Machine-learning estimates for materials that may not exist (not first-principles results):

Crystal  Symmetry  Case  Method  Remark  Result
Sc-Zn-In-Ru compound Sc<sub>14</sub>Zn<sub>3</sub>InRu<sub>2</sub>  R3m  -  ML-r²SCAN  -  bulk modulus 75 GPa
K₂Li₂CeBi₂ (0001)  R3̄m, no. 166  -  ML-r2SCAN+rVV10  -  surface energy γ 0.17 J/m^2
Si–a-Be<sub>0.8</sub>Ti<sub>0.2</sub>O<sub>1.2</sub> interface  -  -  ML-r2SCAN with hybrid band edges  a learned potential made the glass; this method failed a lab check  barrier height for electrons going from Si to Be<sub>0.8</sub>Ti<sub>0.2</sub>O<sub>1.2</sub> 1.10 eV
Ba2SrFeN3  R-3  Tm on Fe's site  ML-r2SCAN with HSE06 band edges  further charges may be stable; 4f levels left out  (+/0) thermodynamic transition level above the valence band edge 0.48 eV